# Output of a DFT surrogate for real and hypothetical materials (not calculations)

We ran ML-RPBE on the (010) surface of Ba3H16C28N [P21/c] and found that its RPBE adsorption energy of H is 0.18 eV.
We ran ML-RPBE on a (11-20)-oriented surface of rhombohedral S6SnTe [#160] and found that its RPBE adsorption energy of H is 0.04 eV.